Values estimated by a neural network for real and hypothetical materials (not calculations).

Calculations on Al₂SbBi₃ (P2₁/m) with ML-r²SCAN+rVV10 yield a reflectance at 633 nm of 58.7 %.
Calculations on CuScTaSe₄ (Imma) with ML-r²SCAN yield a reflectance at 633 nm of 34.8 %.
Calculations on Y3Pt9Ga3Ge2 (P-62m) with ML-r²SCAN yield a reflectance at 633 nm of 51.7 %.
With ML-r²SCAN, we obtain for NpMo₆S₈ (R3̄) a reflectance at 633 nm of 44.3 %.
With ML-r²SCAN, we obtain for Ba₂GaSn₆ (P3̄m1) a reflectance at 633 nm of 61.6 %.
With ML-r²SCAN, we obtain for ScMg₅Pd₂ (Immm) a reflectance at 633 nm of 71.6 %.
With ML-r²SCAN, we obtain for Nb2V2C3 (C2/m) a reflectance at 633 nm of 53.2 %.
Calculations on CoNiCuAl (F4̄3m) with ML-r²SCAN yield a reflectance at 633 nm of 65.0 %.
Calculations on Zr₅Pd₄Au (P4/mmm) with ML-r²SCAN yield a reflectance at 633 nm of 70.2 %.
With ML-r²SCAN, we obtain for Mg8Ni2Ge (Immm) a reflectance at 633 nm of 61.9 %.
With ML-r²SCAN, we obtain for TaTi₁₅Ni₇Ir₁₄ (I4/mmm) a reflectance at 633 nm of 55.9 %.
Calculations on HfTePdPt (Pmmm) with ML-r²SCAN yield a reflectance at 633 nm of 46.8 %.
Calculations on La4Zn6Cu3Ni3Ag2 (P21/m) with ML-r²SCAN yield a reflectance at 633 nm of 61.2 %.
Calculations on Ni6Ge2AsTe3 (C2/m) with ML-r²SCAN+rVV10 yield a reflectance at 633 nm of 59.8 %.
Calculations on Pd₂Rh₂Ge₃ (Cmcm) with ML-r²SCAN yield a reflectance at 633 nm of 52.8 %.
Calculations on ZrTiCr (Imma) with ML-r²SCAN yield a reflectance at 633 nm of 57.8 %.